Crystal & Functional & Remark & Separation work [J m-2] \\
\hline
Zn$_{3}$P$_{2}$(100) covered by TaC(100), lattice match 2 & ML-r²SCAN+rVV10 & this method failed a lab check & 1.1 \\
cubic C(100) covered by BiNbO$_{4}$(100) & ML-r²SCAN+rVV10 & this method failed a lab check & 2.7 \\